## Ag2HPO4 [Pmn21], O vacancy hopping, ion charge: -2, path: the easiest
ML-HSE06 on a learned potential's paths results
migration barrier: 0.61 eV